# Neural-network predictions for known or invented materials (not first-principles results)

the Ba₀.₅Sr₀.₅Hf₀.₅Sn₀.₅O₃/PbHfO₃ interface (substrate: LaScO₃(001)) was studied in an ML model of a dielectric-dependent hybrid+SOC (remark: this method failed a lab check), where its conduction-band offset (second layer minus the first layer) equals -1.95 eV. LiFeVTe₃ (No. 11) was studied in ML-HSE06, where its estimated band gap equals 0.00 eV. The (110) surface of VMnSi₄ (No. 12) was studied in ML-BEEF-vdW, on RPBE's structures, where its BEEF-vdW hydrogen adsorption energy E_ads equals -0.11 eV. amorphous silicon strontium yttrium aluminum oxide (Si₀.₃₄Sr₀.₂₈Y₀.₂₁Al₀.₁₇O₁.₅₃) was studied in ML-r2SCAN (remark: a learned potential made the glass), where its estimated band gap including tail states equals 4.34 eV. The (001) surface of MoGaSb (No. 129) was studied in ML-BEEF-vdW, on RPBE's structures, where its BEEF-vdW hydrogen adsorption energy E_ads equals 0.16 eV. Within an ML model of a dielectric-dependent hybrid+SOC, AgSbO3/Ba0.5Sr0.5TiO3 on KNbO3(001) (remark: this method failed a lab check) is found to have a conduction-band offset (second layer minus the first layer) of 1.97 eV. Within ML-r2SCAN+rVV10 with HSE06 band edges, a tetragonal Ti₂N(110)/orthorhombic InS(101) stack (remark: this method failed a lab check) is found to have an Ec − EF at the interface of 0.54 eV. Within an ML model of a learned potential, amorphous As-Te (19 at.% Te, balance As) is found to have a density of 4.95 g/cc. the tetragonal PdS(110)/GeSi(110) [P2₁3] heterojunction was studied in ML-r2SCAN+rVV10 with HSE06 band edges, where its valence-band offset (film minus the substrate) equals -0.78 eV. Within ML-HSE06, the point defect N_Al in ordered In₀.₂₅Al₀.₇₅N (No. 215) (remark: further charges may be stable) is found to have an E(-/0) - E_VBM of 2.56 eV. Within ML-r2SCAN with HSE06's shift, amorphous Si-B-P-O (cation ratio Si:B:P = 82:10:8) (remark: a learned potential made the glass; this method failed a lab check) is found to have an estimated E_Tauc of 8.07 eV. Within ML-r2SCAN with hybrid band edges, a GaAs channel with an a-Zr₀.₇Al₀.₃O₁.₈₅ dielectric (remark: a learned potential made the glass; this method failed a lab check) is found to have a conduction-band offset ΔEc (insulator minus the semiconductor) of 1.77 eV. Within ML-HSE06, Sn₂SbTe (No. 65) is found to have an estimated band gap of 0.00 eV. Within ML-r2SCAN on a learned potential's paths, Y vacancy hopping in YRhC₂ (No. 76) (path: the easiest) is found to have a barrier height for migration of 2.01 eV. amorphous (Hf₀.₇₉Zr₀.₁₂Si₀.₀₉)O₂ was studied in ML-r2SCAN (remark: a learned potential made the glass), where its static k value equals 18.1. Within ML-r2SCAN, TaFe₂Ir (No. 123) is found to have a plasma frequency of 4.74 eV. Within ML-r2SCAN, Ta₃NbAu (No. 2) is found to have an E_form of -0.04 eV per atom. Within ML-r2SCAN, a Ti₃Ni/a-Al₂O₃ gate stack (remark: a learned potential made the glass; this method failed a lab check) is found to have a metal gate effective work function of 3.73 eV. Within ML-r2SCAN+U, the (111̄) surface of AgCoF₄ (No. 14) (from the bulk band edges) is found to have an ionization energy of 7.26 eV. BeGa₂SiN₄ (No. 31) was studied in ML-r2SCAN, where its ion-clamped dielectric constant (r²SCAN) equals 4.76. a crystalline Zr₃Mg/a-SiO₂ gate stack was studied in ML-r2SCAN (remark: a learned potential made the glass; this method failed a lab check), where its metal gate effective work function equals 3.54 eV. Within ML-r2SCAN, from the Fermi surface, Zr₄InP₂S₄ (No. 65) is found to have an average plasma frequency of 3.14 eV. Within ML-r2SCAN+rVV10, Mg(BF₄)₃ (No. 176) is found to have an estimated band gap of 0.00 eV. NbZnFe₉Rh₅ (No. 47) was studied in an ML model of the bands' velocities (r2SCAN, with PBEsol's spin-orbit correction), where its unscreened plasma frequency ωp from the r²SCAN functional equals 3.47 eV.